Ag3CrBi3S (space group R-3, no. 148) was studied in ML-hybrid DFT (HSE06), where its predicted band gap equals 0.00 eV.
Within ML-hybrid DFT (HSE06), InHfS (space group P4/nmm, no. 129) is found to have a predicted band gap of 0.00 eV.
Within ML-hybrid DFT (HSE06), SrHfAs (space group P63/mmc) is found to have a predicted band gap of 0.00 eV.
Tl13Ag2Sb5 (space group P63/mmc) was studied in ML-hybrid DFT (HSE06), where its predicted band gap equals 0.00 eV.
ordered Al0.75Ga0.25Sb (space group P-43m, no. 215) was studied in ML-HSEsol, where its predicted band gap equals 1.03 eV.
Within ML-hybrid DFT (HSE06), In8Mn7GeO24 (space group P-1) is found to have a predicted band gap of 1.32 eV.
Within ML-hybrid DFT (HSE06), NaCeFeH6 (space group F-43m) is found to have a predicted band gap of 2.91 eV.
Li2MnS2 (space group I4/mmm, no. 139) was studied in ML-hybrid DFT (HSE06), where its predicted band gap equals 3.29 eV.
Within ML-hybrid DFT (HSE06), Sr3AsCl3 (space group Pm-3m) is found to have a predicted band gap of 2.39 eV.
C18H12Cl4 (space group P2_1/c, no. 14) was studied in ML-GW (G0W0 from r2SCAN), where its predicted band gap equals 4.95 eV.
Within ML-hybrid DFT (HSE06), Na4NpGe3Br10Cl8 (space group P-1, no. 2) is found to have a predicted band gap of 2.53 eV.
Within ML-G0W0 with spin-orbit coupling, Na2HfGeO5 (space group Cmc21) is found to have a predicted band gap of 5.90 eV.
NiAlF4 (space group P-1, no. 2) was studied in ML-hybrid DFT (HSE06), where its predicted band gap equals 3.52 eV.
Ga4SiS4 (space group I-4, no. 82) was studied in ML-hybrid DFT (HSE06), where its predicted band gap equals 2.94 eV.
Sn(FH3)2(FO2)2 (space group C2, no. 5) was studied in ML-hybrid DFT (HSE06), where its predicted band gap equals 6.22 eV.
Within ML-hybrid DFT (HSE06), Y5Ta3TiO17 (space group P-1) is found to have a predicted band gap of 4.80 eV.
CsCeSiS4 (space group Pnma, no. 62) was studied in ML-HSE06+D3, where its predicted band gap equals 3.53 eV.
Within ML-hybrid DFT (HSE06), Rb2AcOsO6 (space group Fm-3m) is found to have a predicted band gap of 0.65 eV.
Ge16H15NOS (space group P1, no. 1) was studied in ML-hybrid DFT (HSE06), where its predicted band gap equals 1.96 eV.
Cs8Ba2VMo3Pb4O22 (space group P-1) was studied in ML-hybrid DFT (HSE06), where its predicted band gap equals 2.49 eV.
ZrHSBr (space group R3m, no. 160) was studied in ML-hybrid DFT (HSE06), where its predicted band gap equals 2.82 eV.
Y7Ni4Sb21Cl48 (space group R-3, no. 148) was studied in ML-hybrid DFT (HSE06), where its predicted band gap equals 1.60 eV.
Within ML-hybrid DFT (HSE06), LiSrVF6 (space group P312, no. 149) is found to have a predicted band gap of 3.66 eV.
ordered ClIn0.5Ga0.5F4 (space group P2/m, no. 10) was studied in ML-hybrid DFT (HSE06), where its predicted band gap equals 4.13 eV.